Compound, Space group, System, Theory, Azimuthally averaged tensile surface stress [N/m]
NbBa7Si2As9, No. 11, (101) slab, ML-r2SCAN, 0.39
ordered Mg0.25Cd0.75Ag, No. 229, (310) slab, ML-r2SCAN, 1.15
hafnium tantalum carbide (HfTa5C4), No. 12, (001) slab, ML-r2SCAN, 1.26
barium tantalum telluride (Ba3Ta5Te15), No. 127, (311) slab, ML-r2SCAN, 0.46
Ta-Hf-Fe compound Ta5Hf4Fe, No. 123, (110) slab, ML-r2SCAN, 2.43
Ti-Pd-Ag compound TiPd6Ag, No. 160, (01-18) slab, ML-r2SCAN, 1.77
Sc5CO5, No. 12, (010) slab, ML-r2SCAN, 2.05
lanthanum carbide (La4C3), No. 220, (100) slab, ML-r2SCAN, 0.93
scandium iridium oxide (ScIrO4), No. 57, (001) slab, ML-r2SCAN, 0.76
Ca-Sn compound Ca3Sn, No. 62, (111) slab, ML-r2SCAN+rVV10, 0.40
La-Zn-Cu-Sn compound La3Zn10Cu16Sn2, No. 12, (100) slab, ML-r2SCAN, 1.07
Ca-Zn-In-Cu compound Ca6Zn7In3Cu3, No. 47, (110) slab, ML-r2SCAN, 0.39
barium indium vanadium fluoride (BaInVF6), No. 156, (10-10) slab, ML-r2SCAN+U+rVV10, 0.14
PdGeS3, No. 36, (021) slab, ML-r2SCAN, 0.12
La-Pt-Zn-Al compound LaPtZnAl2, No. 129, (110) slab, ML-r2SCAN, 0.95
Hf-Cr compound HfCr2, No. 227, (111) slab, ML-r2SCAN, -0.04